Ba2YCu2InO7 (space group P4/mmm) by ML-r2SCAN shifted to the HSE06 gap => photon energy at which the direct absorption coefficient reaches 10 μm⁻¹ 3.09 eV
ordered LiTa0.75Nb0.25O3 (space group R3) by ML-r2SCAN shifted to the HSE06 gap => photon energy at which the direct absorption coefficient reaches 10 μm⁻¹ 5.43 eV
CaGa6Te10 (space group C2) by ML-r2SCAN+rVV10 shifted to the HSE06 gap => photon energy at which the direct absorption coefficient reaches 10 μm⁻¹ 2.46 eV
Hg5I2 (space group C2/m) by ML-r2SCAN+rVV10 shifted to the HSE06 gap => photon energy at which the direct absorption coefficient reaches 10 μm⁻¹ 1.62 eV
Ba2CaSb2 (space group P-3m1) by ML-r2SCAN+rVV10 shifted to the HSE06 gap => photon energy at which the direct absorption coefficient reaches 10 μm⁻¹ 1.81 eV
ordered Cs2ZnSn0.5Ge0.5 (space group Amm2) by ML-r2SCAN shifted to the HSE06 gap => photon energy at which the direct absorption coefficient reaches 10 μm⁻¹ 1.60 eV
Si10H16 (space group P-421c) by ML-r2SCAN+rVV10 shifted to the HSE06 gap => photon energy at which the direct absorption coefficient reaches 10 μm⁻¹ 4.53 eV
BaMgSe2 (space group Cmcm) by ML-r2SCAN+rVV10 shifted to the HSE06 gap => photon energy at which the direct absorption coefficient reaches 10 μm⁻¹ 4.14 eV
Mg4TlIn6F15 (space group P1) by ML-r2SCAN+rVV10 shifted to the HSE06 gap => photon energy at which the direct absorption coefficient reaches 10 μm⁻¹ 3.06 eV
Cs7Li9Cr7HgO30 (space group Cc) by ML-r2SCAN shifted to the HSE06 gap => photon energy at which the direct absorption coefficient reaches 10 μm⁻¹ 4.31 eV
N26H24Cl6Ga2P2 (space group P-1) by ML-r2SCAN+rVV10 shifted to the HSE06 gap => photon energy at which the direct absorption coefficient reaches 10 μm⁻¹ 6.54 eV
Cs2TlScF6 (space group Fm-3m) by ML-r2SCAN shifted to the HSE06 gap => photon energy at which the direct absorption coefficient reaches 10 μm⁻¹ 6.59 eV
La2NbSnF12 (space group C2/m) by ML-r2SCAN shifted to the HSE06 gap => photon energy at which the direct absorption coefficient reaches 10 μm⁻¹ 5.70 eV
CuSnO3 (space group C2/m) by ML-r2SCAN+rVV10 shifted to the HSE06 gap => photon energy at which the direct absorption coefficient reaches 10 μm⁻¹ 3.65 eV
K2LaYTe4 (space group P2/m) by ML-r2SCAN+rVV10 shifted to the HSE06 gap => photon energy at which the direct absorption coefficient reaches 10 μm⁻¹ 2.92 eV
Rb5TlH6 (space group C2/m) by ML-r2SCAN shifted to the HSE06 gap with spin–orbit coupling => photon energy at which the direct absorption coefficient reaches 10 μm⁻¹ 3.52 eV